Estimated by a model fitted to DFT

formula  space group  system  theory  remark  result
ZrO2  P42/nmc  vanadium migration by the interstitial mechanism, tetragonal, charge +1  estimated hybrid DFT (HSE06)  -  migration barrier 2.08 eV
AlN  -  defect pair of an arsenic-for-nitrogen substitution and a beryllium-for-aluminum substitution  ML-hybrid DFT (HSE06)  shallow levels aren't counted  acceptor level (0/1−) below E_c 3.31 eV
GaP  -  defect pair of a molybdenum-for-gallium substitution and the manganese interstitial  ML-estimated hybrid DFT (HSE06)  shallow levels aren't counted  acceptor level (0/1−) above E_v 1.82 eV
monoclinic InGaZnO4  P2/m, no. 10  defect pair of an aluminum-for-indium substitution and a lutetium-for-gallium substitution, ordered alloy  ML-estimated hybrid DFT (HSE06)  -  binding energy of the complex for Al_In^× + Lu_Ga^× ⇌ (Al_In-Lu_Ga)^× (positive = bound) 0.15 eV